Crystal & Symmetry & Method & Remark & Result \\
\hline
V3Ir on ZnO(000-1) & - & ML-r²SCAN with HSE06 band edges & this method failed a lab check & n-type Schottky barrier height 0.24 eV \\
Ag$_{5}$Sb & C2/m & ML-r2SCAN & - & ρ(300 K) 11.6 μΩ·cm \\
glassy tellurium silicon aluminum oxide (Te$_{0.45}$Si$_{0.31}$Al$_{0.24}$O$_{1.88}$) & - & ML-r2SCAN & a learned potential made the glass & static dielectric constant ε$_{0}$ 9.6 \\
TlCdAsBr2F6 & P-1 & ML-HSE06 & - & estimated band gap E$_{g}$ 4.01 eV \\